Within ML-r2SCAN+rVV10, amorphous hafnium magnesium lanthanum oxide (Hf0.54Mg0.24La0.22O1.65) (remark: a learned potential made the glass) is found to have a mass density (ρ) of 7.6 g/cc.

amorphous zinc tungsten germanium tin oxide (Zn0.33W0.31Ge0.19Sn0.17O1.98) was studied in ML-r2SCAN+rVV10 (remark: a learned potential made the glass), where its mass density (ρ) equals 5.8 g/cc.

a-Se-Te-Ge (33 at.% Te and 20 at.% Ge, balance Se) was studied in ML-r2SCAN+rVV10 (remark: a learned potential made the glass), where its mass density (ρ) equals 4.7 g/cc.

Within ML-r2SCAN+rVV10, amorphous Co57B33Sc10 oxide (remark: a learned potential made the glass) is found to have a mass density (ρ) of 4.1 g/cc.

a-AlYLaSrON (19.8 at.% Al, 17.5 at.% Y, 7.6 at.% La, 2.4 at.% Sr, 19 at.% O and 33.8 at.% N) was studied in ML-r2SCAN+rVV10 (remark: a learned potential made the glass), where its mass density (ρ) equals 4.6 g/cc.

amorphous Si56La34Ba10 oxynitride with 37% N was studied in ML-r2SCAN+rVV10 (remark: a learned potential made the glass), where its mass density (ρ) equals 4.6 g/cc.

a-MgBaSiON (18.9 at.% Mg, 14.4 at.% Ba, 11.7 at.% Si, 51.7 at.% O and 3.3 at.% N) was studied in ML-r2SCAN+rVV10 (remark: a learned potential made the glass), where its mass density (ρ) equals 4.0 g/cc.

Co-B-Ta metallic glass (22 at.% B and 15 at.% Ta, balance Co) was studied in ML-r²SCAN (remark: a learned potential made the glass), where its mass density (ρ) equals 10.5 g/cc.

Within ML-r2SCAN+rVV10, amorphous silicon aluminum germanium oxide (Si0.51Al0.39Ge0.1O1.805) (remark: a learned potential made the glass) is found to have a mass density (ρ) of 2.7 g/cc.

a-BaCaSiON (25.9 at.% Ba, 17.6 at.% Ca, 8.3 at.% Si, 24.1 at.% O and 24.1 at.% N) was studied in ML-r2SCAN+rVV10 (remark: a learned potential made the glass), where its mass density (ρ) equals 4.4 g/cc.

a-Se-In (28 at.% In, balance Se) was studied in ML-r2SCAN+rVV10 (remark: a learned potential made the glass), where its mass density (ρ) equals 5.2 g/cc.

Zr-B-Si metallic glass (10 at.% B and 7 at.% Si, balance Zr) was studied in ML-r²SCAN (remark: a learned potential made the glass), where its mass density (ρ) equals 6.3 g/cc.

Within ML-r2SCAN+rVV10, a-BSiON (33.6 at.% B, 10 at.% Si, 28.2 at.% O and 28.2 at.% N) (remark: a learned potential made the glass) is found to have a mass density (ρ) of 2.2 g/cc.

amorphous Ge-doped ZrO2 (12 cation % Ge) was studied in ML-r2SCAN+rVV10 (remark: a learned potential made the glass), where its mass density (ρ) equals 5.4 g/cc.

Within ML-r2SCAN+rVV10, amorphous Ga26Te74 (remark: a learned potential made the glass) is found to have a mass density (ρ) of 5.4 g/cc.

amorphous Ta52N48 oxynitride with 33% N was studied in ML-r2SCAN+rVV10 (remark: a learned potential made the glass), where its mass density (ρ) equals 6.5 g/cc.